amorphous Hf68Zr19La13 oxynitride with 43% N by ML-r²SCAN (remark: a learned potential made the glass) => static dielectric constant ε0 25.3
a-Ga0.25Ge0.1Sb0.65 by ML-r²SCAN (remark: a learned potential made the glass) => static dielectric constant ε0 27.0
amorphous Mg75H17N8 at 2.004 g/cm³ by ML-r²SCAN (remark: a learned potential made the glass) => static dielectric constant ε0 12.6
amorphous In27Ga27Zn24Al22 oxide by ML-r²SCAN (remark: a learned potential made the glass) => static dielectric constant ε0 12.3